Estimates for ideal, clean interfaces

Formula	Theory	Remark	Work of separation [J/m²]
film of PdTe$_{2}$(0001) [P$\bar{3}$m1] on CsCl(110) [Pm$\bar{3}$m]	estimated r2SCAN+rVV10	this method failed a lab check: work of separation	0.27
film of KI(110) [Fm$\bar{3}$m] on CdSiAs$_{2}$(110) [I$\bar{4}$2d]	estimated r2SCAN+rVV10	-	0.26
film of Pd$_{16}$S$_{7}$(110) [I$\bar{4}$3m] on Ir(110) [Fm$\bar{3}$m]	estimated r2SCAN+rVV10	-	3.92
film of BaTiO$_{3}$(010) [Amm2] on ThOSe(001) [P4/nmm]	estimated r2SCAN+rVV10	-	0.43
film of YPt$_{2}$(100) [Fd$\bar{3}$m] on Ru$_{2}$Si(001) [Pnma]	estimated r2SCAN+rVV10	-	3.4
film of Ca$_{4}$P$_{2}$O(101) [I4/mmm] on Tb$_{2}$O$_{2}$Te(101) [I4/mmm]	estimated r2SCAN+rVV10	-	1.29
I41md NbP(103) on I4/mmm WSi2(001)	estimated r2SCAN+rVV10	-	2.58
P-1 HfZrO4(001) [baddeleyite (001)] on P21/m TiS3(001)	estimated r2SCAN+rVV10	-	0.33
Pnma TiSi(210) on P42/n Nb3Si(100)	estimated r2SCAN+rVV10	-	3.58
film of TaC(100) [Fm$\bar{3}$m] on CaMoO$_{4}$(112) [I4$_{1}$/a]	estimated r2SCAN+rVV10	this method failed a lab check: work of separation	1.11
film of Hf$_{5}$Te$_{4}$(100) [I4/m] on CdF$_{2}$(110) [Fm$\bar{3}$m]	estimated r2SCAN+rVV10	this method failed a lab check: work of separation	1.05
film of NaErS$_{2}$(10$\bar{1}$1) [R$\bar{3}$m] on CdSe(11$\bar{2}$0) [P6$_{3}$mc]	estimated r2SCAN+rVV10	-	0.51
film of Xe(111) [Fm$\bar{3}$m] on K$_{3}$OI(110) [Pm$\bar{3}$m]	estimated r2SCAN+rVV10	-	0.15
film of MgAg(110) [Pm$\bar{3}$m] on CuAl$_{2}$(211) [I4/mcm]	estimated r2SCAN+rVV10	-	2.08
film of TaSi$_{2}$(0001) [P6$_{4}$22] on ScF$_{3}$(100) [Pm$\bar{3}$m]	estimated r2SCAN+rVV10	this method failed a lab check: work of separation	0.78
film of ZrGe$_{2}$(010) [Cmcm] on GaSb(100) [F$\bar{4}$3m]	estimated r2SCAN+rVV10	this method failed a lab check: work of separation	1.81